Approximate values from a learned model for possibly hypothetical materials (not calculations):

Task: estimate the ML-r²SCAN+rVV10 result for Bi2NiAgBa (P6_3/mmc).
Answer: wavelength (dip in reflectance) 535 nm

Q: What does ML-r²SCAN+rVV10 give for PtSbSe4 (C2/m)?
A: The Debye temperature of the mean phonon frequency is 263 K.

Task: estimate the ML-r²SCAN result for CuCo2Fe (I-4m2).
Answer: interband ε2 (1 eV) 26.7

Task: estimate the ML-r²SCAN result for MoYN3 (R3c).
Answer: vibrational free energy (200 K) 58.9 meV/atom

Q: What does ML-r²SCAN give for the (102) surface plane of TiZn2SiSe4 (I-42m)?
A: The estimated gap at face is 0.49 eV.

Task: estimate the ML-r²SCAN result for a neutral Ga-site vacancy in Sn2GaS4 (P2/m).
Answer: change of the net moment by a vacancy 0.005 μB

Q: What does ML-r²SCAN give for LaAu2In3 (P6/mmm)?
A: The elastic constant (C33) is 132 GPa.

Task: estimate the ML-r²SCAN+rVV10 result for C6H3ONF4 (P2_1/c).
Answer: distance to the next conduction band 0.01 eV